Approximate values from a learned model for real and hypothetical materials:

1. Pt49LaSr22 (P4212, no. 90): ML-r2SCAN cohesive energy 5.21 eV/atom
2. Hf2ZrOs3I3Al3 (P3m1, no. 156): ML-r2SCAN cohesive energy 5.43 eV/atom
3. Pt5AgLa4Ba4 (I-4, no. 82): ML-r2SCAN cohesive energy 4.79 eV/atom
4. Ca(ClO4)2 (P-3): ML-r2SCAN cohesive energy 3.19 eV/atom
5. C18H14N4OS (P21): ML-r²SCAN+rVV10 cohesive energy 5.15 eV/atom
6. CuBi5As10Te7 (Cm, no. 8): ML-r2SCAN cohesive energy 2.64 eV/atom
7. Au3YC3 (P42nm, no. 102): ML-r2SCAN cohesive energy 5.45 eV/atom
8. Sc3AuSn (Cmcm): ML-r2SCAN cohesive energy 4.43 eV/atom